1. Gd2Dy2CuSi3 [P42/nnm]: ML-r2SCAN elastic constant (C33) 138 GPa